Estimates from a network trained on simulations:

Formula & Space group & Functional & Estimated band-gap energy [eV] \\
\hline
PuH₂CP₂O₆ & C2/m & ML-DFT-HSE06 & 3.12 \\
SrGd9Y3MgTe20 & P-1 & ML-DFT-HSE06 & 1.58 \\
Ni₃As₂ & Ibam & ML-DFT-HSE06 & 0.00 \\
RbLiBaCl4 & C2/c & ML-DFT-HSE06 & 6.45 \\
In₃₄LaCa₃ & Pbam & ML-DFT-HSE06 & 0.00 \\
MnAgSe₂ & P3̄m1 & ML-DFT-HSE06 & 0.00 \\
C₁₆H₁₈N₂Zn & P1̄ & ML-DFT-HSE06 & 3.41 \\
SnTa₄TeS₇ & P6₃/mcm & ML-DFT-HSE06 & 0.00 \\